Machine-learning estimates, not calculations

m-HfO2, iron in place of one hafnium atom paired with tin replacing a hafnium atom by ML-predicted HSE06 (remark: shallow levels aren't counted) => +1/0 level, VBM-referenced 0.75 eV